Output of a DFT surrogate for real and hypothetical materials (not first-principles results).

ML-r²SCAN+rVV10 run on amorphous Mo69La31 oxide (remark: a learned potential made the glass) finished: material density = 5.37 g cm⁻³
ML-r²SCAN+rVV10 run on amorphous Ge49Sb29Se10Te12 (remark: a learned potential made the glass) finished: material density = 5.54 g cm⁻³
ML-r²SCAN+rVV10 run on glassy Bi36As18P27Se19 (at.%) (remark: a learned potential made the glass) finished: material density = 5.94 g cm⁻³
ML-r²SCAN+rVV10 run on glassy Si0.49Ca0.33Y0.18O1.07N0.34 (remark: a learned potential made the glass) finished: material density = 3.33 g cm⁻³
ML-r²SCAN+rVV10 run on amorphous B55Na20Si15As10 oxide (remark: a learned potential made the glass) finished: material density = 2.36 g cm⁻³
ML-r²SCAN+rVV10 run on glassy Al2O3–SiO2–Bi2O3 (42.3 mol% Al2O3, 54 mol% SiO2, 3.6 mol% Bi2O3) (remark: a learned potential made the glass) finished: material density = 3.10 g cm⁻³
ML-r²SCAN+rVV10 run on glassy Si0.67La0.19Zr0.14O0.71N0.8 (remark: a learned potential made the glass) finished: material density = 4.10 g cm⁻³
ML-r²SCAN+rVV10 run on glassy Ta2O5–HfO2–Al2O3 (47.5 mol% Ta2O5, 36.1 mol% HfO2, 16.4 mol% Al2O3) (remark: a learned potential made the glass) finished: material density = 7.36 g cm⁻³
ML-r²SCAN+rVV10 run on glassy Al2O3–Ta2O5 (54 mol% Al2O3, 46 mol% Ta2O5) (remark: a learned potential made the glass) finished: material density = 5.82 g cm⁻³
ML-r²SCAN+rVV10 run on glassy Si0.62Ca0.26B0.12ON0.45 (remark: a learned potential made the glass) finished: material density = 2.67 g cm⁻³
ML-r²SCAN+rVV10 run on glassy SiO2–CaO–K2O–P2O5 (81.9 mol% SiO2, 14.5 mol% CaO, 2.6 mol% K2O, 1 mol% P2O5) (remark: a learned potential made the glass) finished: material density = 2.39 g cm⁻³
ML-r²SCAN+rVV10 run on amorphous Zr92Lu8 oxide (remark: a learned potential made the glass) finished: material density = 5.82 g cm⁻³
ML-r²SCAN+rVV10 run on glassy Bi2O3–SiO2 (65.3 mol% Bi2O3, 34.7 mol% SiO2) (remark: a learned potential made the glass) finished: material density = 7.54 g cm⁻³
ML-r²SCAN+rVV10 run on glassy SnO2-In2O3-Ga2O3 (molar ratio 63:21.2:15.8) (remark: a learned potential made the glass) finished: material density = 6.45 g cm⁻³
ML-r²SCAN+rVV10 run on glassy B0.72Hf0.28O0.74N0.6 (remark: a learned potential made the glass) finished: material density = 4.75 g cm⁻³
ML-r²SCAN+rVV10 run on glassy Bi2O3–Ta2O5 (79 mol% Bi2O3, 21 mol% Ta2O5) (remark: a learned potential made the glass) finished: material density = 8.49 g cm⁻³
ML-r²SCAN+rVV10 run on glassy Ge34Si16Sb50 (at.%) (remark: a learned potential made the glass) finished: material density = 5.41 g cm⁻³
ML-r²SCAN+rVV10 run on glassy Al2O3–HfO2–P2O5 (33.3 mol% Al2O3, 61.1 mol% HfO2, 5.6 mol% P2O5) (remark: a learned potential made the glass) finished: material density = 6.23 g cm⁻³
ML-r²SCAN+rVV10 run on glassy ZnO–TiO2–BaO (60 mol% ZnO, 36 mol% TiO2, 4 mol% BaO) (remark: a learned potential made the glass) finished: material density = 4.95 g cm⁻³
ML-r²SCAN+rVV10 run on amorphous Ca75Ga25 oxide (remark: a learned potential made the glass) finished: material density = 3.51 g cm⁻³
ML-r²SCAN+rVV10 run on glassy Ge15Te52Se33 (at.%) (remark: a learned potential made the glass) finished: material density = 5.05 g cm⁻³
ML-r²SCAN+rVV10 run on amorphous Sb90B10 oxide (remark: a learned potential made the glass) finished: material density = 5.46 g cm⁻³
ML-r²SCAN+rVV10 run on glassy HfO2–Al2O3–Nb2O5–SiO2 (64.6 mol% HfO2, 13.7 mol% Al2O3, 10.6 mol% Nb2O5, 11.2 mol% SiO2) (remark: a learned potential made the glass) finished: material density = 6.76 g cm⁻³
ML-r²SCAN+rVV10 run on amorphous Zr44Hf36La20 oxynitride with 14% N (remark: a learned potential made the glass) finished: material density = 7.10 g cm⁻³
ML-r²SCAN+rVV10 run on glassy Nb2O5–La2O3 (51 mol% Nb2O5, 49 mol% La2O3) (remark: a learned potential made the glass) finished: material density = 5.50 g cm⁻³
ML-r²SCAN+rVV10 run on glassy Ge21Si27Te52 (at.%) (remark: a learned potential made the glass) finished: material density = 4.65 g cm⁻³
ML-r2SCAN run on amorphous Co37P39B24 (remark: a learned potential made the glass) finished: material density = 5.52 g cm⁻³
ML-r²SCAN+rVV10 run on glassy ZnO–In2O3–WO3 (68.6 mol% ZnO, 14.3 mol% In2O3, 17.1 mol% WO3) (remark: a learned potential made the glass) finished: material density = 6.37 g cm⁻³
ML-r²SCAN+rVV10 run on glassy ZrO2-TeO2 (molar ratio 89:11) (remark: a learned potential made the glass) finished: material density = 5.50 g cm⁻³
ML-r²SCAN+rVV10 run on glassy Bi0.64Ti0.36O0.67N0.67 (remark: a learned potential made the glass) finished: material density = 7.10 g cm⁻³
ML-r²SCAN+rVV10 run on amorphous Si60Zn30Al10 oxide (remark: a learned potential made the glass) finished: material density = 3.00 g cm⁻³
ML-r²SCAN+rVV10 run on glassy SiO2–Ta2O5–B2O3 (79.5 mol% SiO2, 10.8 mol% Ta2O5, 9.6 mol% B2O3) (remark: a learned potential made the glass) finished: material density = 3.18 g cm⁻³